Machine-learning estimates, not calculations

surrogate r2SCAN gives interstitial C atoms, q = +2 in HfO2 (Pca21) (polar orthorhombic) a migration barrier of 1.06 eV.
surrogate HSE06 predicts that interstitially diffusing Co, q = +2 in Al2O3 (R-3c) (corundum) has a migration barrier of 3.1 eV.
surrogate HSE06 gives C atom at an interstitial site with charge -2 in SiO2 (α-quartz) a hopping barrier for long-range diffusion of 2.08 eV.
surrogate HSE06 gives the interstitial Fe atom in the +1 charge state in 3C-SiC a hopping barrier for long-range diffusion of 2.6 eV.
ML-estimated r2SCAN gives migration of interstitial Ru in CdTe (F-43m) (zinc-blende, charge +2) an activation energy for migration of 0.75 eV.
estimated HSE06 gives C atom at an interstitial site carrying total charge 0 in zinc-blende ZnTe a migration energy of 0.72 eV.
ML-estimated HSE06 predicts that La(Zn) diffusing via V(Zn), q = -1 in ZnS (zinc-blende) has a migration barrier of 1.81 eV.
estimated r2SCAN gives Pd migration by the interstitial mechanism in La2O3 (P-3m1) (hexagonal, charge 0) a migration barrier of 0.68 eV.
estimated r2SCAN predicts that the +1 state of W interstitial in LaAlO3 (rhombohedral) has a kinetic barrier to long-range diffusion of 1.79 eV.
surrogate r2SCAN predicts that interstitial Mo atoms in charge state 0 in AlAs (F-43m) (zinc-blende) has a migration barrier of 1.48 eV.
ML-estimated r2SCAN predicts that the -1 state of Ga-site P with an adjacent Ga vacancy in GaAs (F-43m) (zinc-blende) has a hopping barrier for long-range diffusion of 2.69 eV.
ML-predicted r2SCAN gives gold migration by the interstitial mechanism in ZrO2 (P21/c) (monoclinic, charge +1) a migration energy of 2.27 eV.